Within ML-DFT-LDA, rhombohedral C₃Fe₂Mg₂ (space group #166) is found to have a G of 66 GPa.